C<sub>5</sub>H<sub>12</sub>F<sub>5</sub>N<sub>2</sub>P (Cc) / ML-HSE06 / estimated energy band gap 6.19 eV
TaRu2As6 (C2/m) / ML-HSE06 / estimated energy band gap 0.00 eV